the (0001) GeAsTe₃ surface in P3̄1m (from the bulk band edges) was studied in ML-r2SCAN+rVV10, where its ionization potential (IP) equals 4.83 eV.

the (101) MnTe surface in P4/nmm (from the bulk band edges) was studied in ML-HSE06 hybrid DFT, where its ionization potential (IP) equals 5.73 eV.

Within ML-HSE06 hybrid DFT, the (112̄0) KNaLiBaInTe₃ surface in P3m1 (from the bulk band edges) is found to have an ionization potential (IP) of 4.29 eV.

Within ML-r2SCAN+rVV10, the (100) SrI₂ surface in C2/m (from the bulk band edges) is found to have an ionization potential (IP) of 6.91 eV.

Within ML-HSE06 hybrid DFT, the (100) GeS surface in Pnma (from the bulk band edges) is found to have an ionization potential (IP) of 5.15 eV.

the (110) CuCo₄GaSe₈ surface in F4̄3m (from the bulk band edges) was studied in ML-HSE06 hybrid DFT, where its ionization potential (IP) equals 5.79 eV.

The (001) surface of BaTa2O6 in C2221 (from the bulk band edges) was studied in ML-HSE06 hybrid DFT, where its ionization potential (IP) equals 7.22 eV.

the (100) K₆Cr₄XeO₁₄ surface in P1̄ (from the bulk band edges) was studied in ML-r2SCAN meta-GGA, where its ionization potential (IP) equals 4.25 eV.